BiKTe$_{2}$ (I4/mcm, No. 140) by ML-r²SCAN+rVV10 → κ$_{L}$ (avg., isotopically pure, 300 K, r2SCAN-BTE) 1.01 W/m-K
Ga$_{2}$MgTeS$_{6}$ (C2/c, No. 15), at T = 300 K by ML-r2SCAN → lattice thermal conductivity without isotope scattering 2.81 W/m-K